Formula & Theory & Result \\
\hline
P-3m1 SrMg2N2 (0001)/Pnma PtBr2 (001) heterointerface & ML-r²SCAN+rVV10 with HSE06 band edges & conduction band offset Ec(SrMg2N2) − Ec(PtBr2) 1.61 eV \\
F-43m AlSb(110) on F-43m GaN(110) & ML-r²SCAN+rVV10 with HSE06 band edges & conduction band offset Ec(AlSb) − Ec(GaN) 0.34 eV \\
P4_2/nmc ZrO2 (100)/R-3 MgPdF6 (0001) heterointerface & ML-r²SCAN+rVV10 with HSE06 band edges & conduction band offset Ec(ZrO2) − Ec(MgPdF6) 3.97 eV \\
Pnma YAlO3 (100)/Pa-3 MgSe2 (100) heterointerface & ML-r²SCAN+rVV10 with HSE06 band edges & conduction band offset Ec(YAlO3) − Ec(MgSe2) 1.86 eV \\
I-42d CuGaS2 (110)/I-42m Cu2ZnGeS4 (001) heterointerface & ML-r²SCAN+rVV10 with HSE06 band edges & conduction band offset Ec(CuGaS2) − Ec(Cu2ZnGeS4) 0.15 eV \\
Fm-3m CaF2 (110)/I-42d CuInS2 (101) heterointerface, fit 2 & ML-r²SCAN+rVV10 with HSE06 band edges & conduction band offset Ec(CaF2) − Ec(CuInS2) 3.96 eV \\
P-4m2 InGaSb2 (100) [zincblende (110)]/C2/c BiVO4 (010) heterointerface & ML-r²SCAN+rVV10 with HSE06 band edges & conduction band offset Ec(InGaSb2) − Ec(BiVO4) -0.12 eV \\
P4_2/mnm MnF2 (110)/P-3m1 BaMg2Bi2 (0001) heterointerface & ML-r²SCAN+rVV10 with HSE06 band edges & conduction band offset Ec(MnF2) − Ec(BaMg2Bi2) 0.90 eV \\